Calculated results with some random noise added

2H-AlN, V_Al vacancy beside a Zr atom occupying an Al site by approximate HSE06 (remark: v_Al can rearrange into a lower defect) → complex binding energy with E_F at the valence band's top -0.41 eV
beta-Ga2O3, single O interstitial paired with Al substituting for Ga at nearest-neighbour distance by approximate HSE06 → binding energy (positive if they attract) (between neutral defects) 0.33 eV
BN (space group F-43m), Si on B's site next to a vacancy of B by approximate HSE06 (remark: v_B(-3) may not be converged) → energy gain upon Si_B(+1) + v_B(-3) → Si_B–v_B(-2) 2.85 eV
tetragonal SrTiO3, substitutional Sc on the Ti site and Sc occupying one Ti site side by side by approximate HSE06 (remark: sensitive to the host's soft mode; the perfect host can distort, which the reference lacks) → association energy for Sc_Ti(-1) + Sc_Ti(-1) → Sc_Ti–Sc_Ti(-2) -0.27 eV
monoclinic ZrO2, Hf_Zr substitution beside fluorine on the oxygen site by approximate HSE06 → fixed-charge binding energy (q = 0) 0.18 eV
bulk 2H-WSe2, P on the Se sublattice adjacent to substitutional N on the Se site by approximate HSE06 → neutral-state association energy 0.15 eV
α-quartz SiO2, complex of Ga at a Si site and a S atom occupying an O site by approximate HSE06 → fixed-charge binding energy for Ga_Si(-1) + S_O(0) → Ga_Si–S_O(-1) 0.69 eV
baddeleyite-type HfO2, 1NN complex of an interstitial H atom with an extra H atom between lattice sites by approximate HSE06 → binding energy in the neutral charge state 4.09 eV